1. scheelite-type NaSmW2O8 [I-4]: ML-DFT (r2SCAN) hole effective mass m_p* 3.5 m0
2. Ba8AsP4RhBr4Cl2 [P1]: ML-r2SCAN+rVV10 hole effective mass m_p* 4.6 m0